Calculated results with some random noise added

{"formula": "wurtzite aluminum nitride", "case": "B_Al-V_Al associate", "xc": "approximate DFT-HSE06", "remark": "B_Al–v_Al can rearrange into a lower defect; v_Al can rearrange into a lower defect", "complex binding energy (neutral defects, positive means attraction) [eV]": 0.52}
{"formula": "rhombohedral LaAlO3", "sg": "R-3c", "case": "F on O's site next to F on O's site", "xc": "approximate DFT-HSE06", "complex binding energy (F_O⁺ + F_O⁺ → (F_O-F_O)²⁺, positive means attraction) [eV]": -0.75}
{"formula": "beta-gallium oxide", "sg": "C2/m", "case": "C_O-C_O associate", "xc": "approximate DFT-HSE06", "complex binding energy (C_O⁻ + C_O⁰ → (C_O-C_O)⁻, positive means attraction) [eV]": 2.65}
{"formula": "baddeleyite-type hafnium oxide", "case": "Lu_Hf-S_O associate", "xc": "approximate DFT-HSE06", "remark": "a level of Lu_Hf–S_O may be missing", "complex binding energy (Lu_Hf⁻ + S_O⁴⁺ → (Lu_Hf-S_O)³⁺, positive means attraction) [eV]": 1.14}
{"formula": "α-quartz SiO2", "sg": "P3221", "case": "interstitial O next to interstitial O", "xc": "approximate DFT-HSE06", "complex binding energy (neutral defects, positive means attraction) [eV]": 2.47}
{"formula": "alpha-alumina", "case": "Cl_O-V_Al associate", "xc": "approximate DFT-HSE06", "remark": "Cl_O–v_Al can rearrange into a lower defect; v_Al can rearrange into a lower defect", "complex binding energy (Cl_O⁺ + V_Al³⁻ → (Cl_O-V_Al)²⁻, positive means attraction) [eV]": 2.73}
{"formula": "diamond cubic silicon", "sg": "Fd-3m", "case": "Au_Si-S_Si associate", "xc": "approximate DFT-HSE06", "complex binding energy (Au_Si⁻ + S_Si⁺ → (Au_Si-S_Si)⁰, positive means attraction) [eV]": 2.05}
{"formula": "monoclinic HZO", "sg": "Pc", "case": "Ta_Hf-V_Hf associate, an ordered alloy", "xc": "approximate DFT-HSE06", "remark": "Ta_Hf–v_Hf(-5) may not be converged; v_Hf can rearrange into a lower defect", "complex binding energy (Ta_Hf⁻ + V_Hf⁴⁻ → (Ta_Hf-V_Hf)⁵⁻, positive means attraction) [eV]": -0.24}
{"formula": "antiferrodistortive strontium titanate", "case": "Al_Ti-Nb_Ti associate", "xc": "approximate DFT-HSE06", "remark": "sensitive to the host's soft mode; the perfect host can distort, which the reference lacks", "complex binding energy (Al_Ti⁻ + Nb_Ti⁺ → (Al_Ti-Nb_Ti)⁰, positive means attraction) [eV]": -0.15}
{"formula": "zinc-blende gallium arsenide", "sg": "F-43m", "case": "O_As-Sn_Ga associate", "xc": "approximate DFT-HSE06", "complex binding energy (neutral defects, positive means attraction) [eV]": 1.71}
{"formula": "cubic indium oxide", "case": "Ga_In-Ti_In associate", "xc": "approximate DFT-HSE06", "complex binding energy (Ga_In⁺ + Ti_In⁺ → (Ga_In-Ti_In)²⁺, positive means attraction) [eV]": 0.35}
{"formula": "monoclinic zirconia", "case": "Ge_Zr-Y_Zr associate", "xc": "approximate DFT-HSE06", "complex binding energy (Ge_Zr⁰ + Y_Zr⁻ → (Ge_Zr-Y_Zr)⁻, positive means attraction) [eV]": 0.11}
{"formula": "cubic magnesium oxide", "sg": "Fm-3m", "case": "N_O-Sc_Mg associate", "xc": "approximate DFT-HSE06", "complex binding energy (E_F at the CBM, positive means attraction) [eV]": 0.57}
{"formula": "A-lanthanum oxide", "case": "V_La-V_O associate", "xc": "approximate DFT-HSE06", "remark": "the host may rearrange around v_La–v_O(+1); the host may rearrange around v_La(-1)", "complex binding energy (V_La⁻ + V_O²⁺ → (V_La-V_O)⁺, positive means attraction) [eV]": 0.82}
{"formula": "wurtzite GaN", "sg": "P63mc", "case": "B on Ga's site next to interstitial F", "xc": "approximate DFT-HSE06", "remark": "B_Ga–F_i can rearrange into a lower defect; F_i can rearrange into a lower defect", "complex binding energy (E_F at midgap, positive means attraction) [eV]": 0.25}
{"formula": "argutite (germanium dioxide)", "case": "As_Ge-As_Ge associate", "xc": "approximate DFT-HSE06", "complex binding energy (As_Ge⁺ + As_Ge⁺ → (As_Ge-As_Ge)²⁺, positive means attraction) [eV]": -0.12}
{"formula": "diamond-cubic germanium", "case": "As_Ge-V_Ge associate", "xc": "approximate DFT-HSE06", "complex binding energy (As_Ge⁺ + V_Ge³⁻ → (As_Ge-V_Ge)²⁻, positive means attraction) [eV]": 1.6}
{"formula": "wurtzite zinc oxide", "case": "Mg_Zn-Sn_Zn associate", "xc": "approximate DFT-HSE06", "complex binding energy (E_F at midgap, positive means attraction) [eV]": 0.31}
{"formula": "4H-silicon carbide", "case": "Cl at the C position adjacent to vanadium at the Si position", "xc": "approximate DFT-HSE06", "complex binding energy (E_F at the CBM, positive means attraction) [eV]": 0.69}
{"formula": "zinc-blende ZnSe", "sg": "F-43m", "case": "Cl_Se-In_Zn associate", "xc": "approximate DFT-HSE06", "complex binding energy (neutral defects, positive means attraction) [eV]": 0.96}